Machine-learning estimates, not calculations

| compound | method | remark | work per unit area to separate the interface into two free surfaces [J m⁻²] |
|---|---|---|---|
| indium(001) [I4/mmm] deposited on zirconium silicate (110) [I4$_{1}$/amd] | ML-r2SCAN+rVV10 | this method failed a lab check: work of separation | 0.36 |